Estimates from a network trained on simulations for materials that may not exist (not calculations)

compound & space group & method & effective mass of holes [m_e] \\
\hline
TiZr$_{2}$Na$_{2}$K$_{2}$S$_{8}$ & P2$_{1}$/m & ML-r2SCAN+rVV10 & 0.91 \\
TcSbO$_{2}$F$_{8}$ & Fddd & ML-r2SCAN+rVV10 & 21.2 \\